amorphous iron-titanium-phosphorus alloy (77 at.% Fe, 8 at.% Ti and 15 at.% P) by ML-r2SCAN meta-GGA (remark: a learned potential made the glass) => formation energy E_f -0.12 eV atom⁻¹
amorphous calcium-zirconium-magnesium-palladium alloy (58 at.% Ca, 27 at.% Zr, 9 at.% Mg and 6 at.% Pd) by ML-r2SCAN meta-GGA (remark: a learned potential made the glass) => formation energy E_f 0.09 eV atom⁻¹
amorphous germanium-silicon-selenium (68 at.% Ge, 5 at.% Si and 27 at.% Se) by ML-r²SCAN+rVV10 (remark: a learned potential made the glass) => formation energy E_f 0.03 eV atom⁻¹
amorphous Mo76Si20Zr4 oxide by ML-r²SCAN+rVV10 (remark: a learned potential made the glass) => formation energy E_f -2.41 eV atom⁻¹
a-Si₃₇Al₃.₇O₁₉N₄₀.₃ by ML-r²SCAN+rVV10 (remark: a learned potential made the glass) => formation energy E_f -1.61 eV atom⁻¹
a-Al₂₈.₁Zr₉.₉O₆₂ by ML-r²SCAN+rVV10 (remark: a learned potential made the glass) => formation energy E_f -3.35 eV atom⁻¹
amorphous gallium-arsenic-antimony (31 at.% Ga, 29 at.% As and 40 at.% Sb) by ML-r²SCAN+rVV10 (remark: a learned potential made the glass) => formation energy E_f -0.06 eV atom⁻¹
a-Si₂₈.₈Zr₈.₆O₃₈.₂N₂₄.₄ by ML-r²SCAN+rVV10 (remark: a learned potential made the glass) => formation energy E_f -2.28 eV atom⁻¹
amorphous Sb66La34 oxide by ML-r²SCAN+rVV10 (remark: a learned potential made the glass) => formation energy E_f -2.23 eV atom⁻¹
amorphous lanthanum-indium-selenium (34 at.% La, 11 at.% In and 55 at.% Se) by ML-r²SCAN+rVV10 (remark: a learned potential made the glass) => formation energy E_f -1.67 eV atom⁻¹
amorphous aluminum-antimony-tellurium (9 at.% Al, 58 at.% Sb and 33 at.% Te) by ML-r²SCAN+rVV10 (remark: a learned potential made the glass) => formation energy E_f -0.03 eV atom⁻¹
amorphous Si94Mg6 oxynitride with 25% N by ML-r²SCAN+rVV10 (remark: a learned potential made the glass) => formation energy E_f -2.40 eV atom⁻¹
amorphous Pt52Al48 oxide by ML-r²SCAN+rVV10 (remark: a learned potential made the glass) => formation energy E_f -2.14 eV atom⁻¹
amorphous Ge54Se46 by ML-r²SCAN+rVV10 (remark: a learned potential made the glass) => formation energy E_f -0.08 eV atom⁻¹
amorphous Sb27As33Sn40 by ML-r²SCAN+rVV10 (remark: a learned potential made the glass) => formation energy E_f 0.06 eV atom⁻¹
a-Hf₁₆.₉Ti₁₃.₁Si₄.₅O₅₉N₆.₆ by ML-r²SCAN+rVV10 (remark: a learned potential made the glass) => formation energy E_f -3.26 eV atom⁻¹
a-Si₃₇.₁B₄.₁O₁₅.₉N₄₂.₉ by ML-r²SCAN+rVV10 (remark: a learned potential made the glass) => formation energy E_f -1.47 eV atom⁻¹
a-Si₁₉.₇B₆.₉Ca₅.₈Ti₄O₆₃.₆ by ML-r²SCAN+rVV10 (remark: a learned potential made the glass) => formation energy E_f -2.99 eV atom⁻¹
a-In₁₄.₉Sn₈.₅W₅.₈Si₄.₇O₆₆.₁ by ML-r²SCAN+rVV10 (remark: a learned potential made the glass) => formation energy E_f -2.03 eV atom⁻¹
a-Si₃₄.₆Mg₅.₆B₃O₁₁.₃N₄₅.₄ by ML-r²SCAN+rVV10 (remark: a learned potential made the glass) => formation energy E_f -1.41 eV atom⁻¹
a-Si₃₄B₄.₆Al₂.₉O₁₇N₄₁.₅ by ML-r²SCAN+rVV10 (remark: a learned potential made the glass) => formation energy E_f -1.52 eV atom⁻¹
a-Ga₂₂.₄P₈.₁Y₆.₂O₆₃.₂ by ML-r²SCAN+rVV10 (remark: a learned potential made the glass) => formation energy E_f -2.47 eV atom⁻¹
a-Ta₁₃.₂Al₈.₅Nb₆.₃Ge₃.₅O₆₈.₅ by ML-r²SCAN+rVV10 (remark: a learned potential made the glass) => formation energy E_f -2.89 eV atom⁻¹
a-Mg₁₃.₆Si₁₂.₉Ti₁₁.₄O₆₂.₁ by ML-r²SCAN+rVV10 (remark: a learned potential made the glass) => formation energy E_f -3.08 eV atom⁻¹
a-Si₂₉.₄Al₄.₈O₆₅.₉ by ML-r²SCAN+rVV10 (remark: a learned potential made the glass) => formation energy E_f -2.98 eV atom⁻¹
amorphous Hf63Zr26Lu11 oxide by ML-r²SCAN+rVV10 (remark: a learned potential made the glass) => formation energy E_f -3.73 eV atom⁻¹
amorphous Ge30Ti22Mo6Te42 by ML-r²SCAN+rVV10 (remark: a learned potential made the glass) => formation energy E_f -0.21 eV atom⁻¹
amorphous zirconium-molybdenum-nickel-boron alloy (61 at.% Zr, 23 at.% Mo, 7 at.% Ni and 9 at.% B) by ML-r2SCAN meta-GGA (remark: a learned potential made the glass) => formation energy E_f 0.00 eV atom⁻¹
a-IZO (Zn:In = 88:12) by ML-r²SCAN+rVV10 (remark: a learned potential made the glass) => formation energy E_f -1.55 eV atom⁻¹
amorphous S20Ga80 by ML-r²SCAN+rVV10 (remark: a learned potential made the glass) => formation energy E_f -0.10 eV atom⁻¹
a-Zr₂₈.₃Hf₆.₂O₅₈.₃N₇.₂ by ML-r²SCAN+rVV10 (remark: a learned potential made the glass) => formation energy E_f -3.43 eV atom⁻¹
amorphous Ge74Co26 at 2.161 g/cm³ by ML-r²SCAN+rVV10 (remark: a learned potential made the glass) => formation energy E_f 0.21 eV atom⁻¹